ML estimates for possibly hypothetical materials

| Crystal | Space group | Functional | G [GPa] |
|---|---|---|---|
| GdMn4Be4Bi7S3O21 | P-1, no. 2 | ML-r²SCAN | 42.1 |
| Rb2YIO6 | P1, no. 1 | ML-r²SCAN | 44.6 |